A fitted model's guesses for known or invented materials.

Calculations on YAcBe<sub>2</sub>O<sub>5</sub> [No. 9] with ML-DFT-r2SCAN yield an electronic permittivity of 3.94.
With ML-r2SCAN+rVV10, we obtain for amorphous K54Si46 oxynitride with 23% N (remark: a learned potential made the glass) a Young's modulus of 43.9 GPa.